Within ML-HSE06 hybrid DFT, a missing arsenic atom in FrRb2As (Fm-3m) (remark: further charges may be stable) is found to have an ε(0/1−) − Ev of 1.52 eV.
Within ML-r2SCAN with HSE06 band edges, Fe on Zn's site in ZnAl2S4 (I-4) (remark: further charges may be stable) is found to have an ε(0/1−) − Ev of 3.43 eV.
Mg on Ga's site in La2GaN3 (C2/c) was studied in ML-DD-RSH-CAM (remark: further charges may be stable), where its ε(0/1−) − Ev equals 0.32 eV.
Nickel on the manganese site in MnNiSbS3 (P2_12_12_1) was studied in ML-r2SCAN with HSE06 band edges (remark: further charges may be stable), where its ε(0/1−) − Ev equals 0.82 eV.
A missing hydrogen atom in CH4O2N2 (P2_12_12_1) was studied in ML-HSE06 hybrid DFT (remark: further charges may be stable), where its ε(0/1−) − Ev equals 2.32 eV.
Nitrogen on the aluminum site in Ga2AlN3 (Imm2) was studied in ML-DD-RSH-CAM (remark: further charges may be stable), where its ε(0/1−) − Ev equals 2.94 eV.
Within ML-HSE06 hybrid DFT, copper in an interstitial position in Au2O(SO3)2 (Pba2) (remark: further charges may be stable) is found to have an ε(0/1−) − Ev of 2.57 eV.
Within ML-HSE06 hybrid DFT, selenium on the arsenic site in Ca2MnAs2 (Cmc2_1) (remark: further charges may be stable) is found to have an ε(0/1−) − Ev of 1.70 eV.
Lithium on the zinc site in monoclinic ZnWO4 was studied in ML-HSE06 hybrid DFT (remark: further charges may be stable), where its ε(0/1−) − Ev equals 0.55 eV.
Copper on the terbium site in Tb3CuCaS7 (P6_3) was studied in ML-r2SCAN with HSE06 band edges (remark: further charges may be stable; 4f levels left out), where its ε(0/1−) − Ev equals 0.56 eV.
Within ML-r2SCAN with HSE06 band edges, a missing copper atom in Cu2CdSiSe4 (I-42m) (remark: further charges may be stable) is found to have an ε(0/1−) − Ev of 0.05 eV.
F on Se's site in Sr2SeO (R-3m) was studied in ML-r2SCAN+rVV10 with HSE06 band edges (remark: further charges may be stable), where its ε(0/1−) − Ev equals 3.45 eV.
Within ML-HSE06 hybrid DFT, antimony on the oxygen site in SbScO3 (P2_1/m) (remark: further charges may be stable) is found to have an ε(0/1−) − Ev of 1.57 eV.
Within ML-r2SCAN with HSE06 band edges, O vacancy in SrMg3(CO3)4 (R32) (remark: further charges may be stable) is found to have an ε(0/1−) − Ev of 5.74 eV.
Within ML-HSE06 hybrid DFT, nitrogen on the selenium site in Ga2Se3 (Cc) (remark: further charges may be stable) is found to have an ε(0/1−) − Ev of 0.24 eV.
Cl on O's site in La2Zr2O7 (C2/m) was studied in ML-r2SCAN with HSE06 band edges (remark: further charges may be stable), where its ε(0/1−) − Ev equals 5.16 eV.